Formula	Method	Remark	n-type Schottky barrier [eV]
film of Ni3C (10-14) [R-3c] on Sr2TiO4 (001) [I4/mmm]	ML-r²SCAN+rVV10 with HSE06 band edges	this method failed a lab check	0.37
Im-3m Nb(110) on Pmn21 Cu2CdSiS4(010)	ML-r²SCAN+rVV10 with HSE06 band edges	this method failed a lab check	1.09